Estimates for ideal, clean interfaces

At the ML-r2SCAN+rVV10 level, P4/mmm NbIr(110) on P-3m1 MgAl2C2(10-11) (remark: this method failed a lab check: work of separation) shows a work of separation of 2.79 J/m². According to ML-r2SCAN+rVV10, a trigonal Mg4Nb2O9(0001)/rhombohedral ZnGeO3(0001) stack has a work of separation of 2.33 J/m². According to ML-r2SCAN+rVV10, a cubic VIr3(100)/hexagonal Na3Sb(0001) stack (remark: this method failed a lab check: work of separation) has a work of separation of 1.62 J/m². At the ML-r2SCAN+rVV10 level, F-43m BN(110) on P4/nmm LiOH(001) shows a work of separation of 0.39 J/m². At the ML-r2SCAN+rVV10 level, a tetragonal Nb3Si2(110)/hexagonal ThNi2(10-10) stack shows a work of separation of 5.01 J/m². At the ML-r2SCAN+rVV10 level, a tetragonal V8N(100)/hexagonal Zr3Al3C5(0001) stack shows a work of separation of 3.56 J/m². According to ML-r2SCAN+rVV10, a cubic LaRh2(100)/tetragonal AgGaS2(101) stack (remark: this method failed a lab check: work of separation) has a work of separation of 2.37 J/m². At the ML-r2SCAN+rVV10 level, a cubic RbCaF3(100)/cubic GaSb(100) stack shows a work of separation of 0.58 J/m². At the ML-r2SCAN+rVV10 level, a cubic Al(100)/trigonal SnS2(0001) stack (remark: this method failed a lab check: work of separation) shows a work of separation of 1.64 J/m². At the ML-r2SCAN+rVV10 level, an orthorhombic ZrSi2(021)/cubic PbF2(111) stack (remark: this method failed a lab check: work of separation) shows a work of separation of 0.84 J/m². According to ML-r2SCAN+rVV10, a cubic CaSe(100)/SiO2(100) [P4_12_12] stack has a work of separation of 1.61 J/m². At the ML-r2SCAN+rVV10 level, a monoclinic BiVO4(11-1)/orthorhombic AgCu2PS4(010) stack shows a work of separation of 0.45 J/m².